Predictions of a model fitted to DFT for possibly hypothetical materials.

Q: What does ML-r²SCAN+rVV10 give for a (10-12)-oriented Hg1 S4 Zn3 surface (P6_3mc, #186)?
A: The valence band maximum below the vacuum level is 6.11 eV.

Q: What does ML-r2SCAN meta-GGA give for a (0001)-oriented Np1 O12 Sc6 surface (R-3, #148)?
A: The valence band maximum below the vacuum level is 6.14 eV.

Q: What does ML-r2SCAN meta-GGA give for a (100)-oriented Ga5 O12 Y3 surface (P2_1/m, #11)?
A: The valence band maximum below the vacuum level is 6.38 eV.

Q: What does ML-r2SCAN meta-GGA give for the (0001) surface of GaBi7Se12 (P-3c1)?
A: The valence band maximum below the vacuum level is 6.02 eV.

Task: estimate the ML-r2SCAN meta-GGA result for a (10-10)-oriented Ag6 Ca1 Te4 surface (P6_3mc, #186).
Answer: valence band maximum below the vacuum level 5.07 eV

Task: estimate the ML-r²SCAN+rVV10 result for the (100) surface of Dy2TeSe2 (Pnma) (remark: 4f levels left out).
Answer: valence band maximum below the vacuum level 5.65 eV

Task: estimate the ML-r2SCAN meta-GGA result for the (01-14) surface of Tm2GaSiSe4 (P-3m1) (remark: 4f levels left out).
Answer: valence band maximum below the vacuum level 4.79 eV

Q: What does ML-r²SCAN+rVV10 give for a (100)-oriented C18H16Ir4P2 surface (P2_1/c, #14)?
A: The valence band maximum below the vacuum level is 4.14 eV.